Surrogate-model predictions

P4mm BaTiO3(100) on F-43m TiPtGe(110) was studied in estimated r2SCAN+rVV10, where its interfacial work of separation equals 1.94 J/m2.
F4̄3m CdS(110) deposited on Fm3̄m LaP(100) was studied in estimated r2SCAN+rVV10, where its interfacial work of separation equals 0.7 J/m2.
Within estimated r2SCAN+rVV10, P-3m1 MgAl2C2(0001) on P-3m1 TiS2(0001) is found to have an interfacial work of separation of 1.42 J/m2.
Fm3̄m Ni(100) deposited on P2/c InTaO₄(111̄) was studied in estimated r2SCAN+rVV10 (remark: this method failed a lab check: work of separation), where its interfacial work of separation equals 1.73 J/m2.